Crystal; Space group; Functional; Remark; Degree of transport spin polarisation [%]
AlFeZn; Imma, orthorhombic; ML-r²SCAN; -; 40
Ca2MoZn4Ga3; P-4m2, tetragonal; ML-r²SCAN; -; -5
Ni6Pt5Ga; Immm, orthorhombic; ML-r²SCAN; -; 52
ZnPd2Cu; R-3m, rhombohedral; ML-r²SCAN; -; 20
Al4GaFe8Co5Bi; I4mm, tetragonal; ML-r²SCAN; -; 78
Hf2Nb15AlCu2; R3m, rhombohedral; ML-r²SCAN; -; -1
VZr3C; P2_1/c, monoclinic; ML-r²SCAN; -; 1
iron(III) telluride; R-3, rhombohedral; ML-r2SCAN+rVV10; -; 55
ScCr8; I4/mmm; ML-r²SCAN; -; 17
MgRhNi2; P4/mmm, tetragonal; ML-r²SCAN; -; 17
Nb2Ni3Ag3; Pmmm; ML-r²SCAN; -; 6
Zr3PtFe4; P4/mmm, tetragonal; ML-r²SCAN; -; 32
Rh3CuZn3; Imm2, orthorhombic; ML-r²SCAN; -; 19
CoPtAs; P2_1/m, monoclinic; ML-r²SCAN; -; 28
Sc4CuBi; P2_1/m, monoclinic; ML-r²SCAN; -; 5
TaMn6Ga5; Immm, orthorhombic; ML-r²SCAN; -; 38
Sc6Cu5Rh; Immm; ML-r²SCAN; -; -3
Fe2Pt3Rh2; C2/m, monoclinic; ML-r²SCAN; -; 24
RuRh4B2; Aem2, orthorhombic; ML-r²SCAN; -; 4
DyCo3Ga2; P6/mmm, hexagonal; ML-r²SCAN; 4f moments left out; 40
CeV2Ge2; P4/mbm; ML-r²SCAN; -; -15
V2BPd8; C2/m, monoclinic; ML-r²SCAN; -; -8
Rh2Ir3Pt2; C2/m, monoclinic; ML-r²SCAN; -; -5
Ni2InSn; P-3c1; ML-r²SCAN; -; 23
UCa4Ge12; Im-3, cubic; ML-r²SCAN; -; -20
Mg2Ti2Ni15; R-3m, rhombohedral; ML-r²SCAN; -; 26
SrFe4Zn8; I4/mmm, tetragonal; ML-r²SCAN; -; 49
Co3Ni2Ag2; C2/m, monoclinic; ML-r²SCAN; -; 69
YbEuAg2Sb2Pt6; P3, trigonal; ML-r²SCAN; -; -9
La4MgRu; F-43m, cubic; ML-r²SCAN; -; -2
Ba3LaNi2O8; Amm2, orthorhombic; ML-r2SCAN+U; -; 100
La5Ni3; R-3m, rhombohedral; ML-r²SCAN; -; -1